Surrogate-model predictions

Within ML-r²SCAN on a learned potential's paths, Ca migration by the vacancy mechanism in Ca2Hf7O16 (space group R-3) (charge: 2, path: the easiest) is found to have a migration barrier of 1.4 eV. Within ML-r2SCAN, CaO7P2Sr (space group R-3m, #166) is found to have a hole effective mass m_h* of 2.6 m0. the junction between AlGaSb (Al fraction 0.75) and AlGaSb (Al fraction 0.6875), coherently strained to (110)-oriented GaSb was studied in ML-HSE06+SOC (remark: this method failed a lab check), where its CBO (Al0.6875Ga0.3125Sb relative to Al0.75Ga0.25Sb) equals 0.0 eV. Within ML-r²SCAN+rVV10, La2CdS4 (space group Fd-3m) is found to have a hole effective mass m_h* of 1.4 m0. the junction between PbHfO3 and KTa0.25Nb0.75O3, coherently strained to (001)-oriented PrScO3 was studied in an ML model of a dielectric-dependent hybrid+SOC (remark: this method failed a lab check), where its VBO (PbHfO3 relative to KTa0.25Nb0.75O3) equals 0.7 eV. Within ML-HSE06 with spin-orbit coupling, Ca7Ge7HgSrTe16 (space group I4mm, #107) is found to have an estimated E_gap of 0.6 eV. The (001) surface of BaLaAsP (space group P1) was studied in ML-RPBE, where its E_ads(H) from RPBE equals 0.0 eV. Within ML-HSE06, Sr2Tm2Zn8O13 (space group Cm) (remark: 4f levels left out) is found to have an estimated E_gap of 3.2 eV. a-Sn0.41Al0.28In0.17W0.14O1.915 was studied in ML-r2SCAN (remark: a learned potential made the glass), where its total dielectric constant (electronic + ionic) equals 13. Sc in an hcp Co matrix (T = 650 K) was studied in ML-r2SCAN, where its ΔG_seg at grain boundaries equals -0.7 eV. B2Mg14RuSnV (space group P3m1, #156) was studied in ML-r2SCAN, where its ΔE_f equals 0.0 eV per atom. the amorphous SiO2/HfO2 interface modified by an oxide layer of 75 at.% P and 25 at.% V on a cation basis was studied in ML-r2SCAN (remark: a learned potential made the glass; this method failed a lab check; the HfO2 is largely crystalline), where its shift in threshold voltage equals -0.46 V.